Compound  Symmetry  Theory  Energy of formation [eV/atom]
Sr2HBr2F  Pnma  ML-DFT-r2SCAN  -2.48